Surrogate-model predictions for known or invented materials

We ran ML-r²SCAN+rVV10 on amorphous In0.39Bi0.37Ti0.24O1.62 (remark: a learned potential made the glass) and found that its E_form is -2.09 eV per atom. We ran ML-r²SCAN+rVV10 with HSE06 band edges on vanadium(110) on top of calcium tungstate (112) and found that its n-SBH is 1.07 eV. We ran ML-r2SCAN meta-GGA on Ti3PtGa2 (P4/mmm) and found that its formation energy is -0.66 eV per atom. When tetragonal Ra6In4ClO10F3 (No. 139) is calculated with ML-r2SCAN meta-GGA, the electron effective mass is 0.31 mₑ.